cubic CdS (110)/LaYO₃ (110) heterostructure | ML-r²SCAN+rVV10 with HSE06 band edges | valence-band offset (CdS minus LaYO₃) 0.69 eV
orthorhombic GdBO₂S in Cmc2₁, no. 36, vacancy on the sulfur sublattice | ML-r²SCAN with HSE06 band edges (remark: further charges may be stable) | ε(+1/0) − E_v 2.80 eV